Q: What does ML-r²SCAN+rVV10 give for In(101) deposited on W-terminated tungsten carbide-type WC(0001) (remark: this method failed a lab check)?
A: The work of interfacial separation per unit area is 2.86 J/m².

Task: estimate the ML-r²SCAN+rVV10 result for I-42d CuInS2(101) on Pmmn Cu3Sn(021) (remark: this method failed a lab check).
Answer: interface separation energy 1.14 J/m²